YCu4Co3O12 (space group Im-3)
functional: ML-r2SCAN+U
shear modulus: 122 GPa

Ta2Nb8Ni4Ru3Rh3 (space group #5)
functional: ML-r²SCAN
shear modulus: 81 GPa

Cs3KSnO4 (space group #9)
functional: ML-r²SCAN
shear modulus: 10.6 GPa

Hf2CuAu2 (space group #139)
functional: ML-r²SCAN
shear modulus: 55 GPa

Hf3GaCN (space group #164)
functional: ML-r²SCAN
shear modulus: 128 GPa

Y6AlInO12 (space group #148)
functional: ML-r²SCAN
shear modulus: 66 GPa

Zr3Mg2Co2 (space group #26)
functional: ML-r²SCAN
shear modulus: 34.7 GPa

Zr8Be4Zn3Cu6 (space group #66)
functional: ML-r²SCAN
shear modulus: 61 GPa